Estimated by a model fitted to DFT

Ru5Si3(110)/PbTe(110) junction / surrogate r2SCAN+rVV10 (remark: this method failed a lab check: work of separation) / separation work: 1.92 J/m^2
HoTl(110)/Pt3Ge2(100) junction / surrogate r2SCAN+rVV10 / separation work: 3.31 J/m^2
IrO2(110)/Ti4O5(100) junction / surrogate r2SCAN+rVV10 / separation work: 5.05 J/m^2
V5Si3(101)/Re(10-10) junction / surrogate r2SCAN+rVV10 / separation work: 5.21 J/m^2
Cmcm SrSn(010) on I4/mmm TiAl3(101) / surrogate r2SCAN+rVV10 / separation work: 1.11 J/m^2
ZnF2(100)/Si3Ge(112) [diamond structure (110)] junction / surrogate r2SCAN+rVV10 / separation work: 1.67 J/m^2
Co2B(101)/Fe2B(101) junction / surrogate r2SCAN+rVV10 / separation work: 4.54 J/m^2
body-centered cubic W(110)/Na2PtO2(011) junction / surrogate r2SCAN+rVV10 (remark: this method failed a lab check: work of separation) / separation work: 0.61 J/m^2